Surrogate-model predictions for materials that may not exist:

compound	symmetry	theory	remark	result
two-layer GaTe slab	-	ML-r²SCAN+rVV10	this method failed a lab check	work of separation 0.232 J m⁻²
Ca₂PbZrO₆	No. 146	ML-r2SCAN	-	total (electronic + ionic) dielectric constant 18.8
(102) Mn₄Rh₃Ni surface	No. 123	ML-r2SCAN	-	WF 4.27 eV
(001) NbNi₂Se₃ surface	No. 11	ML-r²SCAN+rVV10	-	surface energy 0.19 J m⁻²
CsLaIn₄Br₈	No. 82	ML-r²SCAN+rVV10	-	bulk modulus K 18.5 GPa
amorphous Si-As-Ge-Se (28 at.% As, 23 at.% Ge and 10 at.% Se, balance Si)	-	ML-r²SCAN+rVV10	a learned potential made the glass	mass density (ρ) 4.11 g/cm^3
La5Mg10Ge3	P222	ML-r2SCAN	-	estimated bandgap energy 0.00 eV
(100) arsenic(III) oxide surface	No. 217	ML-r²SCAN+rVV10	-	surface energy 0.15 J m⁻²